Estimates from a network trained on simulations for real and hypothetical materials (not first-principles results).

crystal; space group; case; method; migration energy [eV]
S4Sc2Sn; Cmcm; sulfur vacancy diffusion, ion charge: -2, path: the easiest; ML-r²SCAN+rVV10 on a learned potential's paths; 1.02
CaO3Sn; Pnma; oxygen vacancy diffusion, ion charge: -2, path: the easiest; ML-r²SCAN on a learned potential's paths; 0.79
GaIn3P4; P-43m; In_i diffusion, ion charge: 3, path: the easiest; ML-r²SCAN on a learned potential's paths; 0.92
TlC6O3NH2Cl2; P-1; Tl migration by the interstitial mechanism, charge: 1, path: the easiest; ML-r²SCAN+rVV10 on a learned potential's paths; 0.36